Estimates, from a fitted model

# ML-estimated bulk modulus [GPa]
KCr(SiO$_{3}$)$_{2}$ (C2/c, #15): 109
Ba$_{3}$CrO$_{6}$: 50
Ge$_{5}$S$_{8}$: 18.2
Hf$_{3}$TePd$_{8}$: 158
TeSb (Fm$\bar{3}$m, #225): 44.6
HoCo2P2: 147
Ba$_{2}$Tm$_{2}$Se$_{5}$: 48.4
Ca$_{0.42}$Ni$_{4}$Sb$_{5.35}$Sn$_{6.65}$: 85
BaTlZnAsI$_{2}$: 20.8
SbB$_{12}$: 163
Si26Rh15 (I-42d): 182
SmZn3P3: 74
K$_{2}$Ce(TaO$_{4}$)$_{2}$ (P2$_{1}$/c, #14): 96
TbYO3 (Pnma): 153
LaIn4Sb2As3: 59
Rb$_{0.6}$Cs$_{0.4}$H: 9.6
Co$_{2.05}$Sc$_{0.95}$SbO$_{6}$: 183
Rb(RhBr$_{3}$)$_{4}$: 20.6
HfSc$_{2}$P$_{6}$O$_{20}$: 59
Sc$_{0.4}$Zr$_{0.6}$F$_{3.4}$: 65
Rb$_{0.8}$Ag$_{1.2}$MgC$_{2}$O$_{6}$: 65
ScP$_{2}$: 97
Cl$_{5}$RhSe$_{2}$Te$_{6}$: 22.7
Sn$_{1.91}$Ni$_{2.09}$: 124